Estimated by a model fitted to DFT

Compound; Functional; Remark; Work of separation [J/m²]
cubic Pd3Sn (110) on cubic BP (110); ML-predicted r²SCAN+rVV10; this method failed a lab check: work of separation; 2.62
TaN (10-10) (P-6m2) on tetragonal Ba2PbO4 (001); ML-predicted r²SCAN+rVV10; this method failed a lab check: work of separation; 1.22
P6/mmm YCu5(10-10) on P4/nmm NdOBr(001); ML-predicted r²SCAN+rVV10; this method failed a lab check: work of separation; 0.57
tetragonal WSi2 (001) on cubic GaP (110); ML-predicted r²SCAN+rVV10; this method failed a lab check: work of separation; 1.84
cubic YPd3 (111) on rhombohedral GeSb2Te4 (0001); ML-predicted r²SCAN+rVV10; this method failed a lab check: work of separation; 1.39
Cd (0001)/KBr (001) (rock salt structure) interface; ML-predicted r²SCAN+rVV10; this method failed a lab check: a work of adhesion's change between two substrates; 0.3
Pnma CaZrO3(100) on P-3m1 SnSe2(0001); ML-predicted r²SCAN+rVV10; -; 0.5
orthorhombic In4Se3 (100) on tetragonal Bi2OS2 (001); ML-predicted r²SCAN+rVV10; -; 0.46
fcc Cu (100) on SiO2 (001) (P4_32_12); ML-predicted r²SCAN+rVV10; this method failed a lab check: work of separation; 1.88
orthorhombic Mo2C (010) on cubic YIr2 (111); ML-predicted r²SCAN+rVV10; -; 4.11
tetragonal Ti4O5 (101) on bcc Ta (100); ML-predicted r²SCAN+rVV10; -; 3.65
hexagonal Hf (0001) on rhombohedral MgTiO3 (0001); ML-predicted r²SCAN+rVV10; this method failed a lab check: work of separation; 2.27
cubic MgRh2O4 (100) on cubic PbS (100); ML-predicted r²SCAN+rVV10; -; 1.63
tetragonal W5Si3 (100) on orthorhombic Ni2Ge (001); ML-predicted r²SCAN+rVV10; -; 3.62
cubic FeRh (110) on orthorhombic Pt2Ge3 (100); ML-predicted r²SCAN+rVV10; -; 2.9
cubic CoSi2 (110) on half-Heusler ZrCoBi (110); ML-predicted r²SCAN+rVV10; this method failed a lab check: work of separation; 2.73
orthorhombic Ag3Sn (100) on 2H-AgAlO2 (11-20); ML-predicted r²SCAN+rVV10; this method failed a lab check: work of separation; 1.04
fcc Ag (100) on hexagonal TlInS2 (0001); ML-predicted r²SCAN+rVV10; this method failed a lab check: work of separation; 0.59
hexagonal AuSn (10-10) on cubic LaSb (100); ML-predicted r²SCAN+rVV10; -; 1
P6/mmm HfB2(0001) on R-3c GaF3(01-12); ML-predicted r²SCAN+rVV10; this method failed a lab check: work of separation; 2.91
R-3m RbLuSe2(0001) on F-43m AlAs(111)B; ML-predicted r²SCAN+rVV10; -; 0.61
orthorhombic NbB (010) on L10 MnPt (110); ML-predicted r²SCAN+rVV10; -; 4.07
orthorhombic RuB2 (110) on hexagonal ZrNi3 (10-11); ML-predicted r²SCAN+rVV10; -; 4.75
Pbca HfO2(010) on I41/amd SrCu2O2(100); ML-predicted r²SCAN+rVV10; -; 1.76